compound; method; remark; result
α-GaGeTe (0001) grown on tetragonal BaCu₂O₂ (001); ML-r2SCAN+rVV10 with HSE06 band edges; -; Ec(GaGeTe) - Ec(BaCu₂O₂) -1.60 eV
cubic Y₂O₃ (110) grown on hexagonal InGaO₃ (0001); ML-r2SCAN+rVV10 with HSE06 band edges; -; Ec(Y₂O₃) - Ec(InGaO₃) 2.97 eV
cubic C (111) grown on rhombohedral Al₂O₃ (0001); ML-r2SCAN+rVV10 with HSE06 band edges; -; Ec(C) - Ec(Al₂O₃) -2.77 eV
I-42m Ag2BaGeS4(110) on Fd-3m C(111); ML-r2SCAN+rVV10 with HSE06 band edges; -; Ec(Ag₂BaGeS₄) - Ec(C) -2.57 eV
α-AlAsO₄ (011̄2) grown on cubic BAs (110); ML-r2SCAN+rVV10 with HSE06 band edges; -; Ec(AlAsO₄) - Ec(BAs) 0.35 eV
P-3m1 BaMg2P2(0001) on P41212 SiO2(100); ML-r2SCAN+rVV10 with HSE06 band edges; -; Ec(BaMg₂P₂) - Ec(SiO₂) -2.18 eV
orthorhombic GeS (001) grown on rhombohedral CaCN₂ (011̄2), coincidence cell 2; ML-r2SCAN+rVV10 with HSE06 band edges; -; Ec(GeS) - Ec(CaCN₂) -2.04 eV
trigonal SrZn₂P₂ (101̄1) grown on monoclinic As₂Se₃ (010); ML-r2SCAN+rVV10 with HSE06 band edges; -; Ec(SrZn₂P₂) - Ec(As₂Se₃) 0.82 eV
tetragonal K₂PdCl₄ (100) grown on orthorhombic InBr (010), coincidence cell 2; ML-r2SCAN+rVV10 with HSE06 band edges; -; Ec(K₂PdCl₄) - Ec(InBr) -0.13 eV
trigonal Sm₂O₂S (0001) grown on rhombohedral KYS₂ (0001); ML-r2SCAN+rVV10 with HSE06 band edges; 4f levels left out; Ec(Sm₂O₂S) - Ec(KYS₂) -2.05 eV
tetragonal HgCdTe₂ (100) [zincblende (110)] grown on rhombohedral RbErS₂ (101̄4), coincidence cell 2; ML-r2SCAN+rVV10 with HSE06 band edges; 4f levels left out; Ec(HgCdTe₂) - Ec(RbErS₂) -1.74 eV
anti-Ruddlesden-Popper Ca₄P₂O (001) grown on hexagonal BaNiO₃ (112̄0); ML-r2SCAN+rVV10 with HSE06 band edges; -; Ec(Ca₄P₂O) - Ec(BaNiO₃) 1.40 eV
monoclinic Zn₂V₂O₇ (110) grown on hexagonal Al₅C₃N (0001); ML-r2SCAN+rVV10 with HSE06 band edges; -; Ec(Zn₂V₂O₇) - Ec(Al₅C₃N) -1.50 eV
rhombohedral FeBO₃ (0001) grown on trigonal SiO₂ (101̄0); ML-r2SCAN+rVV10 with HSE06 band edges; -; Ec(FeBO₃) - Ec(SiO₂) -3.31 eV
monoclinic HfO₂ (101̄) grown on zircon-type HfSiO₄ (100); ML-r2SCAN+rVV10 with HSE06 band edges; -; Ec(HfO₂) - Ec(HfSiO₄) -0.58 eV
rhombohedral RbSmSe₂ (101̄4) grown on cubic C (111); ML-r2SCAN+rVV10 with HSE06 band edges; 4f levels left out; Ec(RbSmSe₂) - Ec(C) -2.78 eV
orthorhombic GeSe (100) grown on cubic NaCl (100); ML-r2SCAN+rVV10 with HSE06 band edges; -; Ec(GeSe) - Ec(NaCl) -2.57 eV
P-4m2 AlGaAs2(112) [zincblende (110)] on I-42d SiO2(100); ML-r2SCAN+rVV10 with HSE06 band edges; -; Ec(AlGaAs₂) - Ec(SiO₂) -2.20 eV
hexagonal CdSe (0001)A grown on orthorhombic SrBi₂Ta₂O₉ (100); ML-r2SCAN+rVV10 with HSE06 band edges; -; Ec(CdSe) - Ec(SrBi₂Ta₂O₉) -0.44 eV
Fm-3m KF(100) on Fm-3m NaBr(110), fit 2; ML-r2SCAN+rVV10 with HSE06 band edges; -; Ec(KF) - Ec(NaBr) 0.73 eV
cubic PbSe (111) grown on cubic Si (111), coincidence cell 2; ML-r2SCAN+rVV10 with HSE06 band edges; -; Ec(PbSe) - Ec(Si) -0.51 eV
orthorhombic BeSiN₂ (010) grown on monoclinic HfZrO₄ (102) [ferroelectric hafnia (210)], coincidence cell 3; ML-r2SCAN+rVV10 with HSE06 band edges; -; Ec(BeSiN₂) - Ec(HfZrO₄) 1.94 eV
orthorhombic NdRhO₃ (001) grown on hexagonal MoSe₂ (0001), coincidence cell 2; ML-r2SCAN+rVV10 with HSE06 band edges; 4f levels left out; Ec(NdRhO₃) - Ec(MoSe₂) 0.50 eV
orthorhombic FeSe₂ (010) grown on trigonal SiO₂ (101̄0); ML-r2SCAN+rVV10 with HSE06 band edges; -; Ec(FeSe₂) - Ec(SiO₂) -2.54 eV